Neural-network predictions for possibly hypothetical materials:

an ML model of a dielectric-dependent hybrid + SOC gives a β-(Al0.75Ga0.25)2O3/β-Al0.25In0.25Ga1.5O3 heterostructure, pseudomorphic on β-Al1.25Ga0.75O3(001) (remark: this method failed a lab check) a valence-band edge of the first layer above that of the second layer of -0.36 eV.
ML-DFT-r2SCAN predicts that Pr3Zr10Al7Ni6Sb6 (space group P4/nmm) has a formation energy from the elements of -0.82 eV per atom.
ML-DFT-r2SCAN predicts that V3Ge on ZnO(10-10) has a γ_int of 0.64 J m⁻².
ML-r2SCAN+rVV10 with HSE06 band edges predicts that VTc(100) deposited on BaZnF4(110) (remark: this method failed a lab check) has an electron Schottky barrier of 1.84 eV.
ML-DFT-r2SCAN gives MnRu5Sb4 (space group P4/mmm, no. 123) a formation energy from the elements of -0.05 eV per atom.
ML-DFT-r2SCAN gives PdRuIrGe (space group P21/m, no. 11) a B0 of 242 GPa.
ML-r2SCAN+rVV10 predicts that the Zn(10-10)–1L PdSe2 interface has an unrelaxed work of adhesion of 0.54 J m⁻².
ML-DFT-r2SCAN gives Sc4ZrP5 (space group Immm) a shear modulus of 77 GPa.
ML-DFT-r2SCAN gives the (010) surface of Ba3LaN3 (space group Cmcm) an ionisation energy of 2.00 eV.
ML-HSE06 + SOC predicts that an AlAsSb (Sb fraction 0.375)/InAlAs (In fraction 0.125) heterostructure, pseudomorphic on InP(001) (remark: this method failed a lab check) has a valence-band edge of the first layer above that of the second layer of 0.29 eV.
ML-DFT-r2SCAN predicts that In7Sn8 (space group P4/mmm, no. 123) has an estimated energy band gap of 0.00 eV.
ML-DFT-r2SCAN gives a dilute Co impurity in In (space group I4/mmm, no. 139) an enthalpy of solution from the pure element of 1.48 eV.
ML-DFT-r2SCAN predicts that SmTm9Bi2Pt2Ti7Ge2SiO42 (space group C2/m, no. 12) has a B0 of 197 GPa.
ML-DFT-r2SCAN gives Fr3FeF6 (space group Fm-3m, no. 225) an effective mass of electrons of 33 m_e.
an ML model of a dielectric-dependent hybrid + SOC gives Y0.5Bi0.5GaO3/LaAl0.75Sc0.25O3 on PbTiO3(001) (remark: this method failed a lab check) a valence-band edge of the first layer above that of the second layer of 0.87 eV.
ML-r2SCAN+rVV10 gives C2H10O3S (space group P21/c, no. 14) an effective mass of electrons of 1.96 m_e.
ML-r2SCAN+rVV10 with HSE06 band edges gives CuGaSe2(110) covered by WO3(001), lattice match 2 a valence-band edge of the film above that of the substrate of -2.11 eV.
ML-DFT-r2SCAN gives the Tc3In/SiO2 interface (remark: a learned potential made the glass) an unrelaxed W_sep of 0.28 J m⁻².
ML-r2SCAN with HSE06 band edges predicts that AuCu on a SiGe(001) substrate (remark: this method failed a lab check) has an electron Schottky barrier of 0.76 eV.
ML-DFT-HSE06 gives a-Ga11As47Te42 (at.%) (remark: a learned potential made the glass) an estimated band gap excluding tail states of 1.43 eV.
ML-r2SCAN+rVV10 predicts that a Rh(111)/CoSi(001) (FeSi structure) stack (remark: this method failed a lab check) has a work of separation of 4.46 J m⁻².
ML-DFT-r2SCAN predicts that Au2In2Bi (space group P4/mbm, no. 127) has a shear modulus of 11.8 GPa.
ML-r2SCAN+rVV10 predicts that the (010) facet of CdB2O(OH)6·2H2O (space group P-1, no. 2) (from the bulk band edges) has an ionisation energy of 6.69 eV.
ML-DFT-r2SCAN gives Pb3Y4F18 (space group P-421c, no. 114) an effective mass of electrons of 1.74 m_e.
ML-r2SCAN+rVV10 gives the (001) facet of LiCa6Mg4ScS12 (space group C2, no. 5) an ionisation energy of 5.33 eV.
ML-DFT-HSE06 predicts that LiMnCl3 (space group R-3, no. 148) has an ε_inf of 3.08.
ML-DFT-r2SCAN predicts that amorphous Fe54Al30Co16 alloy (at.%) (remark: a learned potential made the glass; the modulus is about 15% above a fully relaxed glass's) has a Young's modulus of 145 GPa.
ML-DFT-r2SCAN predicts that the RhZn/ZrO2 interface, with 4.5 O/nm² at the interface (remark: a learned potential made the glass; this method failed a lab check) has an effective work function of the metal on the dielectric of 4.97 eV.
ML-DFT-r2SCAN predicts that a-(Al2O3)0.493(TeO2)0.507 (remark: a learned potential made the glass) has an ε(0) of 11.4.
ML-DFT-r2SCAN predicts that NiCoAl (space group P-62m) has a B0 of 175 GPa.
an ML model of a dielectric-dependent hybrid + SOC predicts that a Na0.5Ag0.5NbO3/K0.5Ag0.5NbO3 heterostructure, pseudomorphic on SrTiO3(001) (remark: this method failed a lab check) has a valence-band edge of the first layer above that of the second layer of 0.23 eV.
ML-r2SCAN+rVV10 gives ZnSiO3(100) covered by NaBr(110) (remark: this method failed a lab check) a work of separation of 0.90 J m⁻².